interface between MnSi and InAlAs2(110) | ML-r²SCAN | interface energy 2.17 J/m²
interface between Ta2Ni and Si(111) | ML-r²SCAN | interface energy 0.09 J/m²
Mo2B on H-terminated diamond(001) | ML-r²SCAN | interface energy 3.28 J/m²
interface between VN and ZnO(10-10) | ML-r²SCAN | interface energy 0.19 J/m²
interface between Ta5Si3 and In2AsP(001) | ML-r²SCAN | interface energy 0.97 J/m²
interface between EuSi2 and Si(100), with segregated La | ML-r²SCAN | interface energy 0.70 J/m²
interface between RuAl and BeTe(001) | ML-r²SCAN | interface energy 1.04 J/m²
interface between CuSe2 and ZnO(10-10) | ML-r²SCAN | interface energy 0.98 J/m²